compound  symmetry  method  predicted band gap [eV]
CaMnHf2Se6  P-1  ML-GW (G₀W₀@HSE06)  1.96
monoclinic SrLa2Sn6GeF24  C2/m  ML-DD-RSH-CAM with spin-orbit coupling  6.53
monoclinic Li3VO4  C2/c  ML-DD-r2SCANH with spin-orbit coupling  6.59
hexagonal Sc2ZrSe3  P-6m2  ML-DFT-HSE06  0.00
monoclinic LaBrF6  C2/m  ML-DFT-HSE06  5.17
triclinic Ba3Ni6Nb2O8(AsO4)4  P1  ML-DFT-HSE06  4.40
orthorhombic Fe3PdPt  Cmcm  ML-DFT-HSE06  0.00
orthorhombic KCsTiF6  Aea2  ML-DFT-HSE06  7.05